Estimated by a model fitted to DFT

Ce(001) on YAlO3(010) (orthorhombic perovskite structure) was studied in estimated r2SCAN+rVV10 (remark: this method failed a lab check: a work of adhesion's change between two substrates), where its work of separation equals 2.9 J/m². Within estimated r2SCAN+rVV10, Ir (001) bonded to Re-terminated ReB2 (0001) (rhenium diboride type) (remark: this method has passed no lab check, and failed one on pairs that react) is found to have a work of separation of 6.2 J/m². hexagonal MoS2 (0001) covered by Y6WO12 (11-20) was studied in estimated r2SCAN+rVV10, where its work of separation equals 0.4 J/m². Ac (111) covered by Ti2C (111) was studied in estimated r2SCAN+rVV10, where its work of separation equals 2.6 J/m². Ba(110) on Y2Si2O7(110) (thortveitite structure) was studied in estimated r2SCAN+rVV10 (remark: this method failed a lab check: a work of adhesion's change between two substrates), where its work of separation equals 0.8 J/m². Within estimated r2SCAN+rVV10, ZrSi2 (021) covered by TaRu (101) is found to have a work of separation of 3.7 J/m². Immm V3B4(110) on P63/mmc C(0001) was studied in estimated r2SCAN+rVV10, where its work of separation equals 0.4 J/m². LaGaO3 (100) covered by NbGa3 (112) was studied in estimated r2SCAN+rVV10 (remark: this method failed a lab check: work of separation), where its work of separation equals 1.2 J/m². LaPb3 (110) covered by Ag (111) was studied in estimated r2SCAN+rVV10, where its work of separation equals 1.4 J/m². ZrSi (111) covered by Cu (110) was studied in estimated r2SCAN+rVV10, where its work of separation equals 2.9 J/m². ZnSiAs2 (110) covered by FeCo (110) was studied in estimated r2SCAN+rVV10 (remark: this method failed a lab check: work of separation), where its work of separation equals 2.6 J/m². hexagonal Co (10-11) covered by Cr3C2 (001) was studied in estimated r2SCAN+rVV10, where its work of separation equals 4.9 J/m². Within estimated r2SCAN+rVV10, Pd4Se (100) covered by TiSb2 (101) is found to have a work of separation of 3.2 J/m². Within estimated r2SCAN+rVV10, SrMg2Sb2 (10-11) covered by cubic GeTe (111) is found to have a work of separation of 0.5 J/m². Within estimated r2SCAN+rVV10, I-42d ZnSnP2(110) on P4mm PbTiO3(210) is found to have a work of separation of 1.1 J/m². CoGa3 (100) covered by RuAl (100) was studied in estimated r2SCAN+rVV10, where its work of separation equals 4.6 J/m². LiPb (11-20) covered by Ti2Se (100) was studied in estimated r2SCAN+rVV10, where its work of separation equals 1.7 J/m². Mo (110) bonded to NiGe (210) (MnP type) was studied in estimated r2SCAN+rVV10 (remark: this method has passed no lab check, and failed one on pairs that react), where its work of separation equals 3.5 J/m². Within estimated r2SCAN+rVV10, OsP2 (010) covered by MoN (10-11) (remark: this method failed a lab check: work of separation) is found to have a work of separation of 2.9 J/m². SnSe (100) [Pnma] covered by HoNiSb (110) was studied in estimated r2SCAN+rVV10, where its work of separation equals 1.1 J/m². Within estimated r2SCAN+rVV10, Ba(110) on Zr-ended SrZrO3(101) (orthorhombic perovskite structure) (remark: this method failed a lab check: a work of adhesion's change between two substrates) is found to have a work of separation of 1.3 J/m². rhombohedral GeTe (11-20) covered by LaGa2 (10-11) was studied in estimated r2SCAN+rVV10 (remark: this method failed a lab check: work of separation), where its work of separation equals 1.2 J/m². Within estimated r2SCAN+rVV10, MnAs (10-10) covered by ZrSi2 (010) is found to have a work of separation of 2.1 J/m². Within estimated r2SCAN+rVV10, Ba3P4 (110) covered by FePt (001) (remark: this method failed a lab check: work of separation) is found to have a work of separation of 2.2 J/m².